Note: every value here is a machine-learned estimate of the named method's result; none was calculated or measured. Some random noise has been added.

For a system consisting of Na on Ge's site next to Ni on Ge's site in diamond-cubic Ge (Fd-3m), the estimated HSE06 binding energy for neutral pair from neutral constituents (isolated defects minus complex) is 1.6 eV.
For a substitutional bromine dopant paired with a substitutional oxygen dopant in elemental silicon-I, we find the estimated HSE06 binding energy E_b for neutral pair from neutral constituents (isolated defects minus complex) to be about 2.1 eV.
Our estimated HSE06 estimate of the trap binding energy (last interstitial only, all species neutral, positive if trapped) for an interstitial Co atom trapped by a vacant site bordered by one Ga in substitutional positions in diamond cubic Si (Fd-3m, cubic) is about 3.4 eV.
The estimated HSE06 number for the binding energy (neutral defects, isolated defects minus complex) of a pair made of a substitutional B impurity at the Si site and a substitutional Fe impurity at the Ge site in zinc-blende SiGe (F4̄3m, no. 216, ordered alloy structure) is about 0.4 eV.
With estimated HSE06, the E_bind (> 0 is attractive) for neutral defects for Bi_Si-Se_Ge in zinc-blende Si0.5Ge0.5 (ordered alloy structure) is 0.90 eV.
At the estimated HSE06 level, the total binding energy (energy released on assembling the neutral cluster from isolated neutral defects) for a vacancy with three Sb and one In on neighbouring lattice sites in diamond-cubic germanium (Fd-3m) is 5.4 eV.
The binding energy (positive if they attract) (between neutral defects) for O on Si's site next to interstitial Ti in diamond cubic Si (Fd-3m), according to estimated HSE06, is 2.21 eV.
Estimated HSE06 predicts the trapping energy (energy released when the neutral cluster binds one more neutral interstitial) for Zn at an interstitial site attached to a complex of one vacancy and four Zn on adjoining lattice sites in Si to be 2.9 eV.
Within estimated HSE06, the interstitial trapping energy for Na at an interstitial site attached to the GeV cluster in diamond cubic Si (Fd-3m) (remark: all defects neutral) comes to 2.4 eV.
The estimated HSE06 data give the association energy (neutral pair from neutral constituents, positive if bound) for As on Ge's site next to H on Ge's site in diamond-cubic Ge (Fd-3m) as 1.52 eV.
The short answer is that the estimated HSE06 incremental interstitial binding energy for the O_i defect attached to a vacant site bordered by three Se in substitutional positions in diamond cubic silicon (remark: all defects neutral) is about 1.2 eV.
